Machine-learning estimates, not calculations

With ML-predicted r2SCAN, we obtain for migration of interstitial Hf in SnO (P4/nmm) (tetragonal, charge +2) a migration barrier of 1.42 eV. Calculations on migration of interstitial Si in HfO2 (Pca21) (polar orthorhombic, charge +2) with ML-HSE06 yield a migration energy of 1.81 eV. With estimated r2SCAN, we obtain for Y_int, q = +3 in GeO2 (P3121) (α-quartz) a long-range migration barrier of 0.52 eV. With surrogate HSE06, we obtain for Na(In) diffusing via V(In) carrying total charge -5 in InP (F-43m) (zinc-blende) a diffusion barrier of 1.79 eV. Calculations on migration of interstitial Sn in SiGe (F-43m) (ordered zinc-blende, charge -1) with surrogate HSE06 yield a hopping barrier for long-range diffusion of 1.12 eV. With ML-r2SCAN, we obtain for migration of interstitial Lu in GaAs (F-43m) (zinc-blende, charge +3) a hopping barrier for long-range diffusion of 1.9 eV. With surrogate r2SCAN, we obtain for Na_Ru with a neighbouring V_Ru in Ru (hcp) a long-range migration barrier of 2.45 eV. With ML-r2SCAN, we obtain for Ti-site As with an adjacent Ti vacancy [-3] in rutile TiO2 an activation energy for migration of 1.85 eV. Calculations on vanadium interstitial migration in zircon-type hafnium orthosilicate (neutral) with surrogate r2SCAN meta-GGA yield a migration barrier of 0.85 eV. Calculations on diffusing Pt interstitials, q = +2 in CdTe (zinc-blende) with surrogate HSE06 yield a hopping barrier for long-range diffusion of 0.86 eV. Calculations on interstitial Mo diffusion in ZnO (P63mc) (wurtzite, charge +3) with ML-estimated r2SCAN yield a diffusion barrier of 1.24 eV. Calculations on S on Co moving with a neighbouring V_Co in CoSi2 (fluorite-type) with surrogate r2SCAN yield a migration enthalpy of 2.88 eV. Calculations on gallium migration by the interstitial mechanism in WSe2 (P63/mmc) (bulk 2H, charge 0) with ML-r2SCAN yield a migration barrier of 1.35 eV. With ML-r2SCAN, we obtain for mobile interstitial Ru in the 0 charge state in AlN (wurtzite) a migration barrier of 1.44 eV. Calculations on Ge in interstitial configuration, q = -2 in Al2O3 (R-3c) (corundum) with surrogate r2SCAN yield a migration barrier of 1.74 eV. Calculations on C on Mo moving with a neighbouring V_Mo in bcc Mo with ML-r2SCAN yield a migration barrier of 1.41 eV.